Estimates, from a fitted model

For each compound: ML-estimated band-gap energy [eV]; ML-estimated thermal conductivity λ [W/(m K)]; ML-estimated volume per atom V₀ [Å^3]
Na2CdLi4(CrO5)2 = 2.45 2.16 12.04
La1.9Y0.1O3 (P-3m1, #164) = 5.45 2.64 17.07
Ge0.8Ti0.2O2 (P42/mnm, #136) = 3.63 12.1 9.61
HgSnEuSe4 = 1.79 0.65 28.7
Sr6Si6Co3B2O24 = 3.95 2.07 12.87
PbAsS3 = 1.86 0.78 23.8
As2HIn6Rb3Se7 = 1.48 0.90 30.6
NbLuN2O = 1.85 4.05 11.92